Rough figures, taken from calculations and perturbed at random

crystal & symmetry & system & method & remark & result \\
\hline
α-Al2O3 & - & C_Al-Ge_Al pair & approximate HSE06 & - & binding energy (positive if they attract) (C_Al(+1) + Ge_Al(+1) → C_Al–Ge_Al(+2)) 0.67 eV \\
monoclinic HfO2 & - & nearest-neighbor pair of Ta on the Hf site and a Ba_Hf substitution & approximate HSE06 & - & energy gain upon Ba_Hf(-2) + Ta_Hf(-1) → Ba_Hf–Ta_Hf(-3) -0.45 eV \\
wurtzite ZnO & - & S_O substitutional defect and Na substituting for Zn on neighbouring sites & approximate HSE06 & Na_Zn–S_O(+5) can rearrange into a lower defect; the host may rearrange around Na_Zn–S_O(+5); Na_Zn–S_O(+5) may not be converged & +5/+3 ionization level above the VBM 0.09 eV \\
4H-SiC & P63mc & complex of carbon replacing a silicon atom and a missing silicon atom & approximate HSE06 & C_Si–v_Si can rearrange into a lower defect & distance of the -2/-3 level below the conduction band 0.32 eV \\
GaSb & F-43m & mobile interstitial Ta carrying total charge +1, zinc-blende, unpaired electrons: 2 & approximate r2SCAN & The search reached its limit of time before it had tried every likely hop, so a lower path is likelier than usual & diffusion barrier (in all three dimensions) 1.41 eV \\
hafnon (HfSiO4) & - & single N atom replacing O immediately neighbouring the Si_Hf substitutional defect & approximate HSE06 & - & -2/-3 level, VBM-referenced 6.12 eV \\
α-quartz SiO2 & P3221 & vacancy of Si next to interstitial Li & approximate HSE06 & the host may rearrange around v_Si–Li_i(+1); the host may rearrange around v_Si–Li_i(0) & +1/0 charge-state transition energy above the VBM 1.51 eV \\
monoclinic ZrO2 & - & nearest-neighbour pair of the C_O substitutional defect and one Mg atom in place of a host Zr atom & approximate HSE06 & the host may rearrange around C_O–Mg_Zr(+6); C_O–Mg_Zr(+6) may not be converged & charge transition level (+6/+4) below the conduction band minimum 5 eV \\
diamond cubic Si & Fd-3m & substitutional Sn on the Si site paired with the Zn-on-Si substitution at nearest-neighbour distance & approximate HSE06 & at or just beyond a band edge in HSE06 & +1/0 thermodynamic level (from VBM) 0.44 eV \\
zinc-blende InP & - & vacancy left by a missing P atom as a nearest neighbour of Mg on the In sublattice & approximate HSE06 & - & binding energy associated with Mg_In(-1) + v_P(+1) → Mg_In–v_P(0) 0.04 eV \\
rutile GeO2 & P42/mnm & diffusion of interstitial vanadium, q = +3, unpaired electrons: 2 & approximate r2SCAN & - & ΔEm ([0 0 1] direction) 0.48 eV \\
C & Fd-3m & one O atom in place of a host C atom and one Mg atom in place of a host C atom side by side & approximate HSE06 & - & binding energy (positive if they attract) (Mg_C(-2) + O_C(0) → Mg_C–O_C(-2)) 4.83 eV \\